Estimates, from a fitted model

Columns: ML-estimated bulk modulus [GPa]; ML-estimated hardness [GPa]; ML-estimated total thermal conductivity [W/(cm K)]
Cr$_2$MoWO$_8$: 201 13 0.074
Ni(BC)$_2$: 216 15 0.359
Ba$_{0.42}$Ni$_4$Sb$_{8.53}$Sn$_{3.47}$: 76 4.8 0.163
HfCuZrSr: 51 2.8 0.108
cubic Cs$_{0.05}$Na$_{0.95}$ [No. 229]: 5.9 0.11 0.73
ScCo$_5$P$_{2.94}$As$_{0.06}$: 192 10 0.0443
Lu2IrIn8: 75 1.8 0.356
Mg$_{0.97}$Cu$_{0.03}$B$_2$H$_8$: 26.8 2.5 0.062
Mg$_{0.2}$Ca$_{0.8}$F$_2$: 82 2.4 0.0423
AgIn(SiO3)2: 121 7.4 0.0309
LiNbCrBrO$_4$: 78 6.5 0.0236
BaLi$_3$Si$_6$: 49.4 5.3 0.0471
Bi$_{20}$Rh$_8$O$_{19}$: 74 3.4 0.0479
FeNi$_2$H$_6$: 130 4.1 0.200
K$_4$Zr$_3$Se$_{14}$: 25.1 1.4 0.0119
Si$_{0.96}$Zr$_{0.04}$O$_2$: 47.0 13 0.058